Surrogate-model predictions

crystal, symmetry, case, method, remark, result
wurtzite AlN, -, Li_Al substitutional defect adjacent to interstitial Be, ML-estimated HSE06, -, binding energy for all-neutral constituents 8.61 eV
HfSiO4, I41/amd, F on O's site next to S on O's site, surrogate HSE06, shallow levels aren't counted, E(+3/+1) − E_VBM 1.28 eV
2H-WSe2, -, Li_W-Mo_W pair, ML-predicted HSE06, -, Fermi-level-dependent binding energy at the conduction band's bottom -0.13 eV
zinc-blende GaAs, -, Hf on Ga's site next to interstitial Ni, ML-predicted HSE06, -, defect-pair binding energy for Hf_Ga(+1) + Ni_i(0) → Hf_Ga–Ni_i(+1) 0.14 eV
InGaAs2, P-4m2, "interstitial H, q = -1, ordered zinc-blende", surrogate r2SCAN, -, rate-limiting migration barrier 0.72 eV
m-HfO2, -, Fe on Hf's site next to Zr on Hf's site, ML-predicted HSE06, shallow levels aren't counted, E(-1/-2) − E_VBM 3.38 eV
bixbyite In2O3, -, Ti occupying one In site directly beside the Li_In substitutional defect, ML-HSE06, shallow levels aren't counted, ε(+1/0) referenced to the valence band edge 0.66 eV
rock-salt MgO, -, substitutional Cd on the Mg sublattice paired with P on the O site, surrogate HSE06, shallow levels aren't counted, transition level for +4/+3 relative to the VBM 0.52 eV
Ga2O3, -, "P_i with charge -1, β-phase", ML-predicted HSE06, -, kinetic barrier to long-range diffusion 0.95 eV
BN, F-43m, C on N's site next to Re on B's site, ML-estimated HSE06, -, binding energy (attraction positive) for C_N(-1) + Re_B(0) → C_N–Re_B(-1) 0.4 eV
monoclinic ZrO2, -, one Cd atom in place of a host Zr atom immediately neighbouring the O interstitial, surrogate HSE06, shallow levels aren't counted, transition level above valence band (0/-2) 1.63 eV
silicon, -, single H atom replacing Si next to substitutional N on the Si site, ML-HSE06, shallow levels aren't counted, (-1/-2) level measured from the valence band maximum 1.1 eV